{"compound": "Ni3P(110) on Nd2O2Te(103)", "method": "ML-r2SCAN+rVV10 with HSE06 band edges", "remark": "this method failed a lab check; 4f levels left out", "ΦBn [eV]": 1.24}
{"compound": "PtSi(011) on BaBiO3(111)", "method": "ML-r2SCAN+rVV10 with HSE06 band edges", "remark": "this method failed a lab check", "ΦBn [eV]": -0.21}
{"compound": "Ag(100) on ThCl4(101)", "method": "ML-r2SCAN+rVV10 with HSE06 band edges", "remark": "this method failed a lab check", "ΦBn [eV]": 0.94}
{"compound": "HoRh(110) on SiSe2(110)", "method": "ML-r2SCAN+rVV10 with HSE06 band edges", "remark": "this method failed a lab check; 4f levels left out", "ΦBn [eV]": 0.35}
{"compound": "RhTe(10-10) on Ag2O(110)", "method": "ML-r2SCAN+rVV10 with HSE06 band edges", "remark": "this method failed a lab check", "ΦBn [eV]": 0.44}
{"compound": "Nb3Si(100) on MgS(100)", "method": "ML-r2SCAN+rVV10 with HSE06 band edges", "remark": "this method failed a lab check", "ΦBn [eV]": 0.96}
{"compound": "Ni(110) on AlP(110)", "method": "ML-r2SCAN+rVV10 with HSE06 band edges", "remark": "this method failed a lab check", "ΦBn [eV]": 0.82}
{"compound": "I4/mcm Ta5Si3(110) on Fm-3m YN(100)", "method": "ML-r2SCAN+rVV10 with HSE06 band edges", "remark": "this method failed a lab check", "ΦBn [eV]": -0.29}
{"compound": "Ti3AlC2(0001) on InGaO3(11-20)", "method": "ML-r2SCAN+rVV10 with HSE06 band edges", "remark": "this method failed a lab check", "ΦBn [eV]": -0.24}
{"compound": "TiAl3(101) on InVO4(112)", "method": "ML-r2SCAN+rVV10 with HSE06 band edges", "remark": "this method failed a lab check", "ΦBn [eV]": 0.71}
{"compound": "Yb3Si5(10-10) on hexagonal MoS2(0001)", "method": "ML-r2SCAN+rVV10 with HSE06 band edges", "remark": "this method failed a lab check", "ΦBn [eV]": 0.43}
{"compound": "Pm-3n V3Ge(110) on R-3m YOF(0001)", "method": "ML-r2SCAN+rVV10 with HSE06 band edges", "remark": "this method failed a lab check", "ΦBn [eV]": 1.82}